## Ca3N2 in #12
ML-r2SCAN results
phonon free energy F_ph(1000 K): -276 meV atom⁻¹

## KNaNdTaO5 in #129
ML-r2SCAN results
phonon free energy F_ph(1000 K): -272 meV atom⁻¹

## K2TaVO6 in #139
ML-r²SCAN+U results
phonon free energy F_ph(1000 K): -249 meV atom⁻¹

## double perovskite Lu2NiMnO6
ML-r²SCAN+U results
phonon free energy F_ph(1000 K): -214 meV atom⁻¹

## CsDyO2 in #14
ML-r2SCAN results
phonon free energy F_ph(1000 K): -366 meV atom⁻¹

## Rb6Zn5I6F10 in C2/m
ML-r²SCAN+rVV10 results
phonon free energy F_ph(1000 K): -460 meV atom⁻¹

## MgPt2 in Imma
ML-r2SCAN results
phonon free energy F_ph(1000 K): -428 meV atom⁻¹

## Ca2LiF6 in #8
ML-r2SCAN results
phonon free energy F_ph(1000 K): -289 meV atom⁻¹

## LaCr in #63
ML-r2SCAN results
phonon free energy F_ph(1000 K): -506 meV atom⁻¹

## Rh(SO4)F in #2
ML-r2SCAN results
phonon free energy F_ph(1000 K): -150 meV atom⁻¹

## ScCu2 in #227
ML-r2SCAN results
phonon free energy F_ph(1000 K): -392 meV atom⁻¹

## Ta2N in #62
ML-r2SCAN results
phonon free energy F_ph(1000 K): -289 meV atom⁻¹

## NaLiTi2Tl2Se6 in #12
ML-r2SCAN results
phonon free energy F_ph(1000 K): -485 meV atom⁻¹

## SrTi2O5 in #62
ML-r2SCAN results
phonon free energy F_ph(1000 K): -209 meV atom⁻¹

## ScCoS3 in R-3
ML-r²SCAN+U results
phonon free energy F_ph(1000 K): -286 meV atom⁻¹

## ScO in #194
ML-r2SCAN results
phonon free energy F_ph(1000 K): -202 meV atom⁻¹

## Na4Bi3Ge3O12I in #218
ML-r2SCAN results
phonon free energy F_ph(1000 K): -295 meV atom⁻¹

## ScSb3O6 in #8
ML-r²SCAN+rVV10 results
phonon free energy F_ph(1000 K): -267 meV atom⁻¹

## K4NaLi3Fe2HgO8 in #2
ML-r2SCAN results
phonon free energy F_ph(1000 K): -284 meV atom⁻¹

## NbVO5 in #84
ML-r2SCAN results
phonon free energy F_ph(1000 K): -200 meV atom⁻¹

## VCl2 in #52
ML-r²SCAN+rVV10 results
phonon free energy F_ph(1000 K): -349 meV atom⁻¹

## MgInN in #119
ML-r2SCAN results
phonon free energy F_ph(1000 K): -294 meV atom⁻¹

## NaHTeOF4 in #4
ML-r2SCAN results
phonon free energy F_ph(1000 K): -257 meV atom⁻¹

## CoGaTeO6 in #15
ML-r²SCAN+U results
phonon free energy F_ph(1000 K): -176 meV atom⁻¹

## Ni2HfO4 in #12
ML-r2SCAN results
phonon free energy F_ph(1000 K): -226 meV atom⁻¹

## Gd2V2O2Se3 in #12
ML-r2SCAN results
phonon free energy F_ph(1000 K): -357 meV atom⁻¹

## SrIr2O6 in #65
ML-r2SCAN results
phonon free energy F_ph(1000 K): -218 meV atom⁻¹

## CuAl31As31I in #160
ML-r2SCAN results
phonon free energy F_ph(1000 K): -325 meV atom⁻¹

## CaCd2O4 in Pbcm
ML-r²SCAN+U results
phonon free energy F_ph(1000 K): -286 meV atom⁻¹

## Ca2SiO4 in #70
ML-r2SCAN results
phonon free energy F_ph(1000 K): -184 meV atom⁻¹

## Dy5Mo2Fe12 in #31
ML-r²SCAN+U results
phonon free energy F_ph(1000 K): -399 meV atom⁻¹

## CaNi3V2O8(OH)2 in #166
ML-r²SCAN+U results
phonon free energy F_ph(1000 K): -163 meV atom⁻¹